# Machine-learning estimates for possibly hypothetical materials (not first-principles results)

[an ML model of the study of a defect (r²SCAN, against HSE06's band edges)] Ni2SiO4 in Pnma, O on Ni's site (remark: further charges may be stable): defect's formation energy in mid-gap, under the growth that favours it = 3.89 eV